* Au3Cu4Pt in I4/mmm: ML-r2SCAN+rVV10 volume-normalised absorption cross-section of a small spherical particle in water over 700–1350 nm 3.9 μm²/μm³
* Sr3AsN in P2: ML-r2SCAN+rVV10 universal anisotropic index 0.27
* NaMg2InS4 in I-42m: ML-r2SCAN+rVV10 shifted to the HSE06 gap long-wavelength limit of the optical refractive index n∞ 2.0
* Ho2O2Se(0001) (P-3m1) grown on Mg2SiO4(100) (Pnma): ML-r2SCAN+rVV10 shortest interatomic distance across the interface 1.9 Å
* SnCaSiO5 in C2/c: ML-r2SCAN shifted to the HSE06 gap long-wavelength limit of the optical refractive index n∞ 1.7
* GaSrAg2Ca4 in R-3m: ML-DFT (r2SCAN) volume-normalised absorption cross-section of a small spherical particle in water over 700–1350 nm 5.3 μm²/μm³
* BeTlCl3 in Cm: ML-DFT (r2SCAN) r2SCAN-calculated gap in the absence of spin-orbit effects 4.7 eV
* Cr2PO6 in P42/mnm: ML-r2SCAN+U d ln M/d ln V 0.6
* GaPSe2S2 in P1: ML-DFT (r2SCAN) maximum thin-film energy harvesting figure of merit 0.4 GPa
* PtY4Te2S in C2: ML-r2SCAN+rVV10 reflectance at 550 nm 27 %
* NiMg2F6 in C2/m: ML-r2SCAN+U energy separation to the next conduction band of the same spin 0.0 eV
* Tl2CdSe2O6 in R-3m: ML-r2SCAN shifted to the HSE06 gap predicted absorption onset energy minus bandgap 0.22 eV